| crystal | symmetry | functional | remark | result |
|---|---|---|---|---|
| Pb(111)/Mo2N(100) (anti-anatase structure) interface | - | ML-r2SCAN+rVV10 | this method failed a lab check | separation work 1.8 J m⁻² |
| BaPd4P12 | Im-3, no. 204 | ML-r2SCAN meta-GGA | - | plasma energy 2.8 eV |